Surrogate-model predictions

1. ζ-Fe2N-type V₂C(111)/tetragonal NbPd₃(101) interface: surrogate r²SCAN+rVV10 W_sep 5.25 J/m2
2. rhombohedral Bi(0001)/cubic Rb₂PtCl₆(111) interface: surrogate r²SCAN+rVV10 (remark: this method failed a lab check: work of separation) W_sep 0.3 J/m2